Estimates from a network trained on simulations for possibly hypothetical materials

| formula | space group | theory | result |
|---|---|---|---|
| Zr3Ni2As4Pt2 | P42/nnm, No. 134 | ML-r2SCAN | shear modulus 53 GPa |
| Sr3B2 | C2/m | ML-r2SCAN | formation energy -0.13 eV per atom |